Estimates, from a fitted model

For each compound: ML-estimated melting temperature [kelvins]; ML-estimated Debye temperature θ_D [kelvins]; ML-estimated enthalpy of formation [eV per atom]; ML-estimated atomic volume Ω [Å³]; ML-estimated thermal conductivity k [W/(cm K)]
AuSb(PSe$_{3}$)$_{2}$ is 770 165 -0.17 25 0.0120
In$_{3}$FeO$_{6}$ is 2000 447 -1.86 12.2 0.089
ZnH5C2Br is 400 232 -0.26 12.5 0.0168
Yb$_{5}$Tl$_{2}$ is 1100 138 -0.37 32 0.0116
RbInSiS$_{4}$ [Pnma, #62] is 1100 209 -1.07 27 0.0106
InCl3 [C2/m] is 680 165 -1.41 27 0.0172
CsH$_{2}$ is 600 151 -0.27 25 0.0197
LaIn is 1500 184 -0.59 31 0.132